Rough figures, taken from calculations and perturbed at random.

According to approximate HSE06, the migration barrier (within the (0 0 1) plane) for oxygen hopping between interstitial positions in aluminum nitride (P6$_3$mc, #186, wurtzite, q=-2) equals 1.0 eV.
Our approximate HSE06 estimate of the migration barrier (in all three dimensions) for vanadium migration by the interstitial mechanism in AlAs (F-43m, zinc-blende, charge 0, unpaired electrons: 5) is about 0.87 eV.
The migration barrier (in all three dimensions) that approximate r2SCAN assigns to carbon hopping between interstitial positions in tantalum nitride (P$\bar{6}$m2, #187, WC-type) is 3.2 eV.
System: Sn migration by the interstitial mechanism in In2O3 (Ia-3, bixbyite, charge +4) (remark: In r2SCAN a form with the displaced host atom further from the guest, or the host further rearranged, lies up to 0.9 eV below the lowest compact form; The r2SCAN search in 320 sites also met a path whose top is at only about 1.4 eV; The lowest form's or the saddle's largest moves, in the smaller cell and then in HSE06, add up to over 0.8 Å, so HSE06's value is less sure); functional: approximate r2SCAN; migration barrier (in all three dimensions): about 1.64 eV.
Method: approximate r2SCAN; property: migration barrier (within the (0 0 1) plane); structure: N migration by the interstitial mechanism in TiO2 (I41/amd, anatase, charge -1); value: 1.8 eV.
Next is P migration by the interstitial mechanism in LaAlO3 (R-3c, rhombohedral, charge -1) (remark: r2SCAN's barrier changed by -0.32 eV from the smaller supercell to the larger, so it may not be converged in the cell's size), where approximate r2SCAN puts the migration barrier (in all three dimensions) at 1.4 eV.
System: nitrogen hopping between interstitial positions in cobalt (P6$_3$/mmc, #194, hcp); functional: approximate r2SCAN; migration barrier (within the (0 0 1) plane): 0.88 eV.
The approximate HSE06 migration barrier (in all three dimensions) for manganese hopping between interstitial positions in indium phosphide (F$\bar{4}$3m, #216, zinc-blende, q=+2, unpaired electrons: 5) is 0.90 eV.
The approximate r2SCAN functional places the migration barrier (along [1 0 0]) for platinum hopping between interstitial positions in HZO (Pc, #7, ordered ferroelectric, q=+2) at about 2.0 eV.
For W migration by the interstitial mechanism in C (Fd-3m, diamond-cubic, charge 0), we find the approximate HSE06 migration barrier (in all three dimensions) to be 4.7 eV.
In the approximate HSE06 description of antimony hopping between interstitial positions in tungsten disulfide (P6$_3$/mmc, #194, bulk 2H, q=0, unpaired electrons: 1) (remark: r2SCAN's barrier changed by -0.34 eV from the smaller supercell to the larger, so it may not be converged in the cell's size), the migration barrier (within the (0 0 1) plane) is about 1.23 eV.
The approximate r2SCAN value of the migration barrier (along [0 1 0]) for tin hopping between interstitial positions in gallium oxide (C2/m, #12, β-phase, q=+2) is 1.43 eV.
